Estimates, from a fitted model

For each compound: ML-estimated lattice part of the thermal conductivity [W/(m K)]; ML-estimated volume per atom [Å³]
CeSmNi7 = 4.57 14.45
GeS0.03Se0.97 = 1.79 22.9
As2NiTe = 4.49 20.1
CoPSe3 = 3.86 21.4
RuGe0.15Sb2Te0.85 = 1.29 23.7
N0.0324Ta0.7776CoSb = 2.78 17.62
Be0.1Zn0.9SnSb2 (beryllium zinc tin antimonide) = 4.16 30.4
Hf0.94FeOs3Sb12.07 (hafnium iron osmium antimonide) (Im-3, no. 204) = 1.47 22.6
TlCu2Sn2 = 1.54 20.7
As6FePd = 4.95 18.55
Sr0.893Eu0.047Fe4Sb12.08 (strontium europium iron antimonide) = 1.67 22.8
AlIn3Te4 (aluminum indium telluride) = 0.92 30.4
YMg2Bi2 = 4.10 29.1
CrN0.3P0.7 = 10.8 11.41
BaCu0.06Ag0.94Sb (barium copper silver antimonide) (P63/mmc, no. 194) = 1.70 30.8
Cu0.2Ag0.8GaTe2 (copper silver gallium telluride) = 1.61 29.1